Approximate values: calculated results with some random noise added.

What does approximate HSE give for the migration energy (E_m) for three-dimensional transport of interstitial Pt diffusion in diamond-cubic C (q=0)? about 4.39 eV.
In approximate HSE, the migration energy (E_m) for three-dimensional transport associated with interstitial vanadium diffusion in zinc-blende AlAs (q=+2, unpaired electrons: 3) is 1.89 eV.
Q: What is the approximate r²SCAN energy barrier for migration along [0 1 0] for interstitial Au diffusion in ordered crystalline InGaZnO4 (q=+1) (remark: r2SCAN's barrier changed by +0.31 eV from the smaller supercell to the larger, so it may not be converged in the cell's size)? A: about 1.25 eV.
Question: For diffusion of the S_N-V_N complex in hexagonal BN (q=+2) (remark: The guest and the vacancy have formal charges of one sign, so they may repel, and be kept together only by the definition; At the highest saddle the closed shell isn't the lowest electronic state), what is the migration energy (E_m) for three-dimensional transport in approximate r²SCAN? Answer: about 5.25 eV.
Note on interstitial O diffusion in fluorite-type CoSi2: migration energy (E_m) for three-dimensional transport with approximate r²SCAN is 1.22 eV.
Approximate r²SCAN | interstitial He diffusion in zinc-blende ZnS (q=0) | migration energy (E_m) for three-dimensional transport | 1.14 eV
Checked the approximate HSE migration energy (E_m) for three-dimensional transport for diffusion of the N_O-V_O complex in rutile GeO2 (q=+1) and got about 2.1 eV.
When F migration by the interstitial mechanism in TiO2 (I41/amd, anatase, charge +1) (remark: At the highest saddle the closed shell isn't the lowest electronic state) is treated with approximate r²SCAN, the migration barrier within the (0 0 1) plane is about 2.15 eV.
The migration energy (E_m) for three-dimensional transport for Zr migration by the vacancy mechanism in CoSi2 (Fm-3m, fluorite-type, on Co's site, paired with a vacancy of Co), according to approximate r²SCAN, is about 2.5 eV.
The approximate r²SCAN data give the migration energy (E_m) for three-dimensional transport for interstitial Ge diffusion in zinc-blende GaP (q=+2) as about 1.9 eV.
